# Values estimated by a neural network for real and hypothetical materials

Within ML-r2SCAN+U, Hf$_{7}$ZrMn$_{16}$Sn$_{8}$O$_{48}$ (space group #2) is found to have an electron effective mass m* of 0.44 m_e. Within ML-DFT-r2SCAN, the (131) face of Nd$_{2}$Tb$_{4}$O$_{9}$ (space group #12) (remark: 4f levels left out) is found to have a valence band maximum below the vacuum level of 5.42 eV. Within ML-DFT-r2SCAN, GaFe$_{6}$Re$_{2}$Ni$_{2}$Ge$_{3}$ (space group #62) is found to have an incompressibility of 177 GPa. Cmc21 SrBi2Ta2O9(100) on P21/c SrBiO3(011) was studied in ML-r2SCAN+rVV10 with HSE06 band edges, where its VBO (SrBi$_{2}$Ta$_{2}$O$_{9}$ − SrBiO$_{3}$) equals -1.83 eV. Within ML-DFT-r2SCAN, KLaBiSb$_{3}$O$_{11}$ (space group #195) is found to have an electronic part of the relative permittivity at the r²SCAN level of 4.15. Within ML-DFT-r2SCAN, CdAl$_{2}$SnAs$_{4}$ (space group #14) is found to have a predicted bandgap energy of 0.99 eV. Within ML-DFT-r2SCAN, Ca10Sn3GeBi2 (space group P1) is found to have a formation energy per atom of -0.85 eV atom⁻¹. Al on O's site in AgNb3O8 (space group Cmcm) (in the growth that favours it most) was studied in ML-r2SCAN with HSE06 band edges (remark: further charges may be stable), where its ΔH$_{f}$ (E$_{F}$ = E$_{VBM}$ + E$_{g}$/2) equals 5.51 eV.